Values estimated by a neural network for possibly hypothetical materials:

When amorphous Al0.7Dy0.3O0.6N0.6 on GaN is calculated with ML-r²SCAN with hybrid band edges (remark: a learned potential made the glass; this method failed a lab check; 4f levels left out), the electron barrier is 1.27 eV.
When Ba3Te2O5 (P1) is calculated with ML-r²SCAN+rVV10, the predicted band gap is 1.36 eV.
When YFeO3(100) (Pnma) covered by LaSF(001) (P4/nmm) is calculated with ML-r²SCAN+rVV10 (remark: this method failed a lab check), the work of separation is 1.24 J/m².
We ran ML-r²SCAN+rVV10 on amorphous 62.6B2O3·37.4BaO (remark: a learned potential made the glass) and found that its formation energy is -2.77 eV/atom.
When the (121) facet of Bi3Au3Ca (Pmmn) is calculated with ML-r2SCAN meta-GGA, the work function is 4.07 eV.
When FePuBa4O8 (Cmmm) is calculated with ML-r2SCAN meta-GGA, the shear modulus is 45.5 GPa.
We ran ML-r²SCAN+rVV10 on MnH6C2P2O6 (P-1) and found that its shear modulus is 18.7 GPa.
We ran ML-r²SCAN+rVV10 on BaAu2O4(112) (I4_1/a) covered by CaMg2Bi2(01-11) (P-3m1) (remark: this method failed a lab check) and found that its work of separation is 2.69 J/m².
When amorphous Sb21Si11S54Te14 is calculated with an ML model of a learned potential, the density is 3.58 g/cm³.
We ran ML-r²SCAN+rVV10 on single-layer WS2 supported on ZrSiS and found that its unrelaxed work of separation is 0.30 J/m².
When Al4Sc2O9 (P-3c1) (300 K) is calculated with ML-r2SCAN meta-GGA, the isotopically pure lattice thermal conductivity is 13.2 W/(m K).
We ran an ML model of the study of a defect (r²SCAN, against HSE06's band edges) on Rh(Si) in ZnBeSi2As4 (I-4) (remark: further charges may be stable) and found that its defect's formation energy in mid-gap, under the growth that favours it is 2.12 eV.
We ran ML-r²SCAN+rVV10 with HSE06 band edges on Rh(001) bonded to matlockite-structured LaOBr(001) and found that its electron barrier is 1.69 eV.
When Sc2Pd2O7 (Fd-3m) is calculated with ML-HSE06 hybrid DFT, the electronic permittivity is 7.00.
We ran ML-r²SCAN+rVV10 on LaRh2(100) (Fd-3m) covered by Rb3AuO(110) (Pm-3m) (remark: this method failed a lab check) and found that its work of separation is 1.50 J/m².
We ran ML-r2SCAN meta-GGA on Rh2Ir3 (Pmm2) (remark: without LO-TO splitting) and found that its highest zone-center phonon frequency is 215 cm-1.